Surrogate-model predictions

1. CaGa$_{4}$O$_{7}$(110)/KLaO$_{2}$(10$\bar{1}$4) interface: surrogate r2SCAN+rVV10 work of separation 1.67 J/m^2